README: all listed values are machine-learned estimates of what the stated method would give and should not be cited as calculations or measurements. Some random noise has been added.

Turning to the 1NN complex of one C atom in an interstitial position with the Si-on-Mo substitution in bulk 2H-MoS2, the surrogate HSE06 pair stabilization energy (energy saved by combining two neutral defects into a neutral complex) amounts to 2.5 eV.
With the surrogate HSE06 functional, the pair binding energy (energy of the isolated neutral defects minus that of the neutral pair) for a complex of the H interstitial and one Al atom in an interstitial position at nearest-neighbour separation in hexagonal La2O3 works out to 2.1 eV.
Based on surrogate HSE06, the complex binding energy (sum of the two neutral formation energies minus that of the neutral pair) for a pair of adjacent defects in cuprite Cu2O comprising the Ni interstitial and the Si-on-O substitution is estimated at about 2.0 eV.
With the surrogate HSE06 functional, the pair binding energy (neutral charge states, negative if unbound) for CaF2 (Fm-3m) containing one H atom in place of a host F atom and an interstitial W atom as nearest neighbours works out to 4.12 eV.
For a system consisting of interstitial Ta immediately neighbouring Pt at a site normally held by Be in BeO (remark: all defects neutral), the surrogate HSE06 binding energy is 3.99 eV.
At the surrogate HSE06 level, the binding energy (energy released when two neutral defects form a neutral pair) for a vacant P site paired with a single F atom replacing P at nearest-neighbour distance in InP is 1.2 eV.
The surrogate HSE06 value of the complex binding energy (sum of the two neutral formation energies minus that of the neutral pair) for the Na interstitial immediately neighbouring the Cr_i defect in Ga2O3 is 0.6 eV.
